At the ML-r2SCAN meta-GGA level, the (100) surface plane of Mg3NTe (Pm-3m) shows a surface formation energy of 0.42 J/m^2. According to ML-r2SCAN meta-GGA, the (11-20) surface plane of Li2Zr2IrPtSiSn (R3m) has a surface formation energy of 1.60 J/m^2. At the ML-r2SCAN+rVV10 level, the (100) surface of Gd4P3 (I-43d) shows a surface formation energy of 1.29 J/m^2. According to ML-r2SCAN meta-GGA, the (2-1-12) surface plane of Sc2Ga7Ir7 (P-31m) has a surface formation energy of 1.53 J/m^2.